According to ML-r2SCAN, GaAg<sub>2</sub>Rh<sub>3</sub>W<sub>3</sub> [P4/nmm] has a bulk modulus of 203 GPa.

According to ML-HSE06 with spin–orbit coupling, the AlP<sub>0.3125</sub>As<sub>0.6875</sub>/Al<sub>0.1875</sub>Ga<sub>0.8125</sub>As<sub>0.5625</sub>P<sub>0.4375</sub> interface on a (001) Si substrate (remark: this method failed a lab check) has a valence band offset E<sub>v</sub>(AlAs<sub>0.6875</sub>P<sub>0.3125</sub>) − E<sub>v</sub>(Al<sub>0.1875</sub>Ga<sub>0.8125</sub>As<sub>0.5625</sub>P<sub>0.4375</sub>) of -0.38 eV.

According to ML-r2SCAN, Sr<sub>24</sub>Sn<sub>3</sub>CO<sub>32</sub> [Pm-3m] has a bulk modulus of 91 GPa.

At the ML model of a dielectric-dependent hybrid with spin–orbit coupling level, LaGaO3/NaSbO3 on LaAl0.5Ga0.5O3(001) (remark: this method failed a lab check) shows a valence band offset E<sub>v</sub>(LaGaO<sub>3</sub>) − E<sub>v</sub>(NaSbO<sub>3</sub>) of 0.83 eV.

According to ML-r2SCAN, Ca<sub>4</sub>Y<sub>4</sub>Ni<sub>3</sub>Pt [I-43m] has a free-carrier plasma frequency of 1.99 eV.

At the ML-r2SCAN+rVV10 level, bilayer Pb2Bi2S5 (remark: this method failed a lab check) shows an energy per unit area required to separate the layers of 0.286 J/m².

According to ML-r2SCAN+rVV10, bilayer SrB2S6 (remark: this method failed a lab check) has an energy per unit area required to separate the layers of 0.344 J/m².

At the ML-r2SCAN level, Cr<sub>9</sub>Si<sub>7</sub> [P312] shows a formation energy per atom of -0.16 eV/atom.